Predictions of a model fitted to DFT for real and hypothetical materials (not simulated directly).

Crystal; Symmetry; Case; Functional; Surface energy σ [J/m2]
CrTaH4; P6/mmm; (10-13) surface; ML-r2SCAN; 1.09
wurtzite-kesterite silver zinc tin sulfide; -; (011) slab; ML-r2SCAN; 0.32
Na₅Nb₁₂N₂₀; #12; (100) slab; ML-r2SCAN; 0.84
BiBaIO₆; #149; (0001) slab; ML-r2SCAN; 0.61
Sc₂Ti₂Fe₃B; #229; (310) slab; ML-r2SCAN; 1.82
Sc₉Hg₂BiPd₁₂Rh₆; #1; (101̄) slab; ML-r2SCAN+rVV10; 1.78
Zr₃As; #86; (100) slab; ML-r2SCAN; 1.81
SmGeO; R-3m; (10-10) surface; ML-r2SCAN; 1.09
HfSc₃SbN₃; #12; (101) slab; ML-r2SCAN; 1.08
CsNaPH; #156; (0001) slab; ML-r2SCAN; 0.17
Mn₁₁Si₃Ge₂Pd₂W₆; #11; (100) slab; ML-r2SCAN; 1.84
Sr2RuO4; P21/c; (10-2) surface; ML-r2SCAN; 0.88